Neural-network predictions for possibly hypothetical materials (not simulated directly).

With ML-r²SCAN+rVV10, we obtain for a ZnIn2As2I2(010) slab [Pmn21, orthorhombic] an IP of 5.8 eV.
Calculations on monolayer Bi2Se3 on As(01-12) with ML-r²SCAN+rVV10 with HSE06 band edges (remark: this method failed a lab check) yield an E_c − E_F at the interface of -0.7 eV.
With ML-r2SCAN, we obtain for CaIrCd [Cmcm, orthorhombic] a shear elastic modulus of 35 GPa.
With ML-r²SCAN+rVV10 with HSE06 band edges, we obtain for an orthorhombic Cu3Sn(100)/orthorhombic FeSe2(101) stack (remark: this method failed a lab check) an E_c − E_F at the interface of 1.1 eV.
With ML-r²SCAN with HSE06's shift, we obtain for Se0.49S0.28Ge0.23 glass (remark: a learned potential made the glass; this method failed a lab check) a predicted Tauc gap energy E_T of 1.9 eV.
With ML-r2SCAN, we obtain for NbRuB2 [Pnma, orthorhombic] a shear elastic modulus of 148 GPa.
Calculations on BaMgV2O7 [P21/c, monoclinic] with ML-r2SCAN (remark: without LO-TO splitting) yield a highest optical phonon frequency at Γ of 986 cm^-1.
Calculations on strontium silicon oxynitride glass (Sr0.62Si0.38O0.778N0.401) with ML-r2SCAN (remark: a learned potential made the glass) yield a per-atom formation energy of -2.4 eV per atom.